Neural-network predictions for possibly hypothetical materials (not first-principles results):

[ML-r2SCAN+rVV10] Br4 Fe1 O4 Y3 [Amm2]: electron effective mass m* = 23.1 m0
[ML-r2SCAN+rVV10] (ClF2)(AsF6) [C2/c]: electron effective mass m* = 6.2 m0
[ML-DFT (r2SCAN)] Gd2 S5 Si1 [P63]: electron effective mass m* = 4.4 m0
[ML-r2SCAN+U] Li6Tc2O7 [P-1]: electron effective mass m* = 7.9 m0
[ML-DFT (r2SCAN)] Bi2 Ca1 O6 Si1 [R3]: electron effective mass m* = 0.95 m0
[ML-r2SCAN+rVV10] Ga15H12N6O3Cu [P-1]: electron effective mass m* = 0.67 m0
[ML-r2SCAN+rVV10] As2 Cs4 Ni1 S8 [C2]: electron effective mass m* = 4.6 m0
[ML-r2SCAN+rVV10] Cs2AgP3I18 [I4/mmm]: electron effective mass m* = 0.48 m0
[ML-r2SCAN+rVV10] Li1 Lu1 S1 Te1 [P3m1]: electron effective mass m* = 0.64 m0
[ML-r2SCAN+rVV10] Ca6 Cs8 Ge3 Na4 Se6 [P-4n2]: electron effective mass m* = 0.41 m0
[ML-DFT (r2SCAN)] Li9 Na2 Np1 O12 Pa1 [P-1]: electron effective mass m* = 31 m0
[ML-DFT (r2SCAN)] ordered AgGaTe0.5S1.5 [P-1]: electron effective mass m* = 0.182 m0
[ML-DFT (r2SCAN)] LiScO2 [I41/amd]: electron effective mass m* = 0.79 m0
[ML-hybrid DFT (HSE06)] Cu1 O8 Zn7 [P4/mmm]: electron effective mass m* = 0.93 m0
[ML-DFT (r2SCAN)] Cs1 Ge1 Rb1 S3 [C2/m]: electron effective mass m* = 1.36 m0
[ML-r2SCAN+U] Mg1 O12 Si4 Ti2 [P1]: electron effective mass m* = 23.9 m0